Machine-learning estimates, not calculations

{"formula": "MgAu (100)/SrMg (100) interface", "xc": "ML-estimated r²SCAN+rVV10", "work of separation [J/m²]": 2.5}
{"formula": "AlInP2 (001) [zincblende (100)]/ZnCN2 (100) interface", "xc": "ML-estimated r²SCAN+rVV10", "work of separation [J/m²]": 0.7}
{"formula": "P63/mmc Sr(0001) on R-3m Bi2Te3(0001)", "xc": "ML-estimated r²SCAN+rVV10", "remark": "this method failed a lab check: work of separation", "work of separation [J/m²]": 1.4}
{"formula": "TaN (110) (rock salt type)/RuAl (110) interface", "xc": "ML-estimated r²SCAN+rVV10", "remark": "this method has passed no lab check, and failed one on pairs that react", "work of separation [J/m²]": 4.2}
{"formula": "K (110)/GdAlO3 (001) interface", "xc": "ML-estimated r²SCAN+rVV10", "remark": "this method failed a lab check: work of separation", "work of separation [J/m²]": 0.6}
{"formula": "Fm-3m TaN(100) on Pnnm CuSe2(101)", "xc": "ML-estimated r²SCAN+rVV10", "work of separation [J/m²]": 1.9}
{"formula": "NbTe4 (110)/Zr2InN (0001) interface", "xc": "ML-estimated r²SCAN+rVV10", "work of separation [J/m²]": 2.6}
{"formula": "Ta3AlC2 (0001)/HfN (100) interface", "xc": "ML-estimated r²SCAN+rVV10", "work of separation [J/m²]": 2.9}
{"formula": "WN (10-10)/CoAsS (010) interface", "xc": "ML-estimated r²SCAN+rVV10", "remark": "this method failed a lab check: work of separation", "work of separation [J/m²]": 0.6}
{"formula": "V-terminated 211 MAX-structured V2AlC (0001)/Ce (001) interface", "xc": "ML-estimated r²SCAN+rVV10", "remark": "this method has passed no lab check, and failed one on pairs that react", "work of separation [J/m²]": 3.3}
{"formula": "Nb3Te (111)/Sm2O2S (0001) interface", "xc": "ML-estimated r²SCAN+rVV10", "remark": "this method failed a lab check: work of separation", "work of separation [J/m²]": 2}
{"formula": "Pm-3m TbZn(110) on I-42d CuGaSe2(101)", "xc": "ML-estimated r²SCAN+rVV10", "remark": "this method failed a lab check: work of separation", "work of separation [J/m²]": 2}